| formula | theory | remark | result |
|---|---|---|---|
| Sc₀.₅Zr₀.₅O₁.₅N₀.₁₇/Ga₂AsP | ML-r2SCAN with hybrid band edges | a learned potential made the glass; this method failed a lab check | conduction-band offset ΔEc (Sc₀.₅Zr₀.₅O₁.₅N₀.₁₇ relative to Ga₂AsP) 1.12 eV |
| amorphous Nb2Si2O9 on monolayer WS2 | ML-r2SCAN with hybrid band edges | a learned potential made the glass; this method failed a lab check | conduction-band offset ΔEc (Nb₂Si₂O₉ relative to WS₂) 0.41 eV |